Compound  Symmetry  Case  Method  Result
YPb3 on a SiGe (110) substrate  -  -  ML-DFT (r2SCAN)  areal energy density of the interface 0.4 J/m^2
Sr3Pd3Cu intermetallic  C2221  (130) face  ML-DFT (r2SCAN)  work function 2.7 eV